Estimates, from a fitted model

# ML-estimated band gap [electron volts]
PrCaSiO5: 5.70
TaEu2NaO6: 3.40
BiFe2P3O12 (space group #176): 2.50
P3S4: 3.09
CrCsP2S6: 1.85
B0.92Ga0.08Sb: 1.31
Rb4As9S9: 2.13
OPdS (space group #61): 1.17